Estimates for ideal, clean interfaces

## orthorhombic Ni2Ge (100)/orthorhombic TaB (010) stack
ML-r2SCAN+rVV10 results
work of separation (WoS): 4.6 J/m^2

## Pnma BaCu2S2(100) on P4/nmm LaOF(101)
ML-r2SCAN+rVV10 results
work of separation (WoS): 0.9 J/m^2